crystal & symmetry & theory & estimated energy band gap [eV] \\
\hline
Bi$_2$SbAs & P4/mmm, tetragonal & ML-HSE06 & 0.0 \\
BiSbTe$_2$Rh$_2$ & P2$_1$, monoclinic & ML-HSE06 & 0.4 \\
NaTaSe$_2$ & P6$_3$/mmc, hexagonal & ML-G₀W₀@HSE06 with spin-orbit coupling & 1.1 \\
Cs$_2$UOI$_5$ & I4mm, tetragonal & ML-HSE06 & 2.4 \\
SrCdSi$_2$F$_{12}$ & P2, monoclinic & ML-HSE06 & 8.1 \\
Sn$_4$Ge$_7$S$_{14}$Te$_8$ & P3, trigonal & ML-HSE06 & 1.6 \\
RbNp$_2$Se$_3$ & P6$_3$/mmc, hexagonal & ML-HSE06 & 0.0 \\
Si2VSe4 & Cm & ML-HSE06 & 1.7 \\
Al(SO$_4$)F & C2/c, monoclinic & ML-HSE06 & 8.5 \\
LiLu$_2$HgPd$_{12}$O$_{16}$ & P$\bar{3}$m1, trigonal & ML-HSE06 & 0.0 \\
ZrSnF6 & I41md & ML-HSE06 & 5.4 \\
Sr2GeSe4 & Pnma & ML-HSE06 & 2.8 \\
MgHg$_2$Ge$_2$Se$_{11}$ & I$\bar{4}$2d, tetragonal & ML-HSE06 & 1.8 \\
MgCuP & F$\bar{4}$3m, cubic & ML-GW (G₀W₀@r²SCAN) & 0.8 \\
Gd$_3$In$_5$O$_{12}$ & P$\bar{3}$m1, trigonal & ML-HSE06 & 3.0 \\
Cu$_3$LaBiZrTe$_3$ & P2$_1$, monoclinic & ML-HSE06 & 0.0 \\
C$_4$Tl$_5$CaN$_3$O$_6$ & P2$_1$/c, monoclinic & ML-HSE06 & 3.1 \\
YSn$_6$Rh$_2$W$_9$ & C2/m, monoclinic & ML-HSE06 & 0.0 \\
HgCd$_2$S$_2$Se & Cmc2$_1$, orthorhombic & ML-HSE06 & 1.4 \\
BaCoF$_4$ & Cc, monoclinic & ML-HSE06 & 5.1 \\
Sr7Mn8Sc4O21 & C2/m & ML-HSE06 & 3.2 \\
LaNiIrGe$_2$ & P4/nmm, tetragonal & ML-HSE06 & 0.0 \\
FrSb$_2$ & C2/m, monoclinic & ML-HSE06 & 0.9 \\
TaOICl & R3m, rhombohedral & ML-HSE06 & 1.4 \\
GaAl$_2$Sb$_3$ & Cmc2$_1$, orthorhombic & ML-HSE06 & 1.4 \\
La2NpVS6 & P21/c & ML-HSE06 & 1.4 \\
Ag$_2$Ga$_2$AlO$_5$(OH) & P2$_1$/m, monoclinic & ML-HSE06 & 2.8 \\
Rh7PdCu6Te & P4mm & ML-HSE06 & 0.0 \\
SrCa$_3$Mn$_8$O$_{16}$ & Pmn2$_1$, orthorhombic & ML-HSE06 & 2.8 \\
K$_3$Na$_7$NbAs$_4$P$_{11}$ & P31m, trigonal & ML-HSE06 & 1.4 \\
Np$_3$Ni$_2$S$_4$O$_3$ & R$\bar{3}$m, rhombohedral & ML-HSE06 & 0.1 \\
GeTeS & Pmmn & ML-HSE06 & 0.0 \\